Estimated by a model fitted to DFT

Within ML-estimated hybrid DFT (HSE06), S on C's site next to interstitial K in 4H-SiC [P63mc] is found to have a binding energy of the complex (energy released on pairing) for S_C⁺ + Kᵢ⁺ -> (S_C-Kᵢ)²⁺ of -0.3 eV.
Within surrogate hybrid DFT (HSE06), Cl on O's site next to interstitial Cu in alpha-Al2O3 [R-3c] (remark: shallow levels aren't counted) is found to have a (2+/0) level relative to the valence band maximum of 6.59 eV.
An O vacancy defect next to a Li interstitial defect (Vac_O–Liᵢ) in α-quartz SiO₂ was studied in ML-predicted hybrid DFT (HSE06) (remark: shallow levels aren't counted), where its (0/-) level relative to the valence band maximum equals 6.63 eV.
A Ta dopant on a Hf site next to a Te dopant on an O site (Ta_Hf–Te_O) in m-HfO₂ was studied in surrogate hybrid DFT (HSE06), where its binding energy of the complex (energy released on pairing) for Fermi level at the host's own trapped hole's level equals -1.75 eV.